crystal, space group, case, method, remark, trap level Et − Ev (0/-1) [eV]
SrSeO3, P21/m, N on O's site, ML-r²SCAN with HSE06 band edges, further charges may be stable, 2.08
HgGeAsP, Cc, As vacancy, ML-HSE06, further charges may be stable, 0.11
ZnSiSb2, I-42d, Li on Zn's site, ML-r²SCAN+rVV10 with HSE06 band edges, further charges may be stable, 0.01
barium gallium tin hydride (BaGaSnH), "P3m1, trigonal", Mg dopant on a Ga site (Mg_{Ga}), ML-r²SCAN with HSE06 band edges, further charges may be stable, 0.01